All values below are estimates from a machine-learned model of what the named method would give, not calculations or measurements. Some random noise has been added.

Q: What is the estimated HSE06 neutral-pair binding energy for the nearest-neighbour pair of a single O vacancy and a single Ru atom replacing Ge in GeO2 (P3121)? A: about 2.9 eV.
Note on the nearest-neighbour pair of a single W adatom and an adsorbed W atom in monolayer WSe2: defect-pair binding energy (all species neutral, positive for attraction) with estimated HSE06 is about 1.02 eV.
Going by estimated HSE06, the neutral binding energy (referenced to the two isolated neutral defects, positive if pairing is favoured) for an extra Cl atom between lattice sites trapped at a vacancy left by a missing O atom in θ-Al2O3 should be 9.5 eV.
For the neutral-pair binding energy (positive when the pair is more stable than its separate neutral parts) for an adsorbed Ta atom with substitutional H on the S site as its nearest neighbour in monolayer MoS2, the estimated HSE06 value is about 1.13 eV.
The estimated HSE06 result for the pairing energy (isolated neutral defects minus neutral pair, positive if bound) of the nearest-neighbour pair of a single W atom replacing B and substitutional Br on the N site in cubic BN is about -0.3 eV.
This section concerns substitutional Hf on the Zr site in the first coordination shell of substitutional Pd on the Zr site in monoclinic ZrO2 (remark: all defects neutral), whose pairwise binding energy in estimated HSE06 is about 0.9 eV.
For the pair stabilization energy (energy saved by combining two neutral defects into a neutral complex) for a defect pair in anatase TiO2 with the Mo interstitial next to Nb at an interstitial site, the estimated HSE06 value is about 0.27 eV.
Density functional theory with estimated HSE06 puts the neutral-state binding energy for the N_i defect next to the Se_O substitutional defect in θ-Al2O3 at 0.2 eV.
The binding energy (drop in energy from two distant neutral defects to one neutral pair) obtained with estimated HSE06 for O at an interstitial site and the Ba-on-Al substitution on neighbouring sites in wurtzite AlN is 1.4 eV.
According to estimated HSE06, the pair stabilization energy (energy saved by combining two neutral defects into a neutral complex) for the Co_i defect in the first coordination shell of a single As atom replacing O in hexagonal La2O3 equals 3.2 eV.
Turning to the C interstitial and P occupying one O site on neighbouring sites in β-Ga2O3, the estimated HSE06 pair binding energy (energy of the isolated neutral defects minus that of the neutral pair) amounts to 1.02 eV.
Applied to the 1NN complex of interstitial Nb with one Cl atom in place of a host O atom in In2O3 (Ia-3), estimated HSE06 gives the pair binding energy (energy of the isolated neutral defects minus that of the neutral pair) as -1.3 eV.
Our estimated HSE06 estimate of the pair binding energy for the Cl-on-O substitution as a nearest neighbour of the Al interstitial in GeO2 (P3121) (remark: all defects neutral) is 0.3 eV.
For the first-neighbour pair formed by S at an interstitial site and the H_i defect in zinc-blende AlAs, the binding energy (energy released when two neutral defects form a neutral pair) at the estimated HSE06 level of theory is about 1.99 eV.
The short answer is that the estimated HSE06 complex binding energy (sum of the two neutral formation energies minus that of the neutral pair) for a vacant Ga site with a single Mn interstitial as its nearest neighbour in InGaZnO4 is 8.6 eV.
The estimated HSE06 data give the binding energy (energy released when two neutral defects form a neutral pair) for one O atom in place of a host N atom and the Pt interstitial in adjacent positions in the wurtzite AlN lattice as about 1.3 eV.
For Sr on the Ga sublattice and Cr at an interstitial site in adjacent positions in the In0.5Ga0.5As, with In and Ga in alternate (001) planes (the real alloy is mostly random) lattice (remark: all defects neutral), the estimated HSE06 defect-pair binding energy is about 1.3 eV.
